Estimated by a model fitted to DFT

We ran estimated r2SCAN+rVV10 on Pd(001) deposited on YSi(111) (CrB structure) (remark: this method has passed no lab check, and failed one on pairs that react) and found that its work of separation W$_{sep}$ is 3.93 J m-2. When monoclinic TaTe$_2$(20$\bar{1}$) on top of X$_1$-La$_2$SiO$_5$(10$\bar{1}$) is calculated with estimated r2SCAN+rVV10 (remark: this method failed a lab check: work of separation), the work of separation W$_{sep}$ is 0.45 J m-2.